{"formula": "Mn4Ga3Si5", "sg": "P4mm", "xc": "ML-r2SCAN", "enthalpy of formation [eV per atom]": -0.15}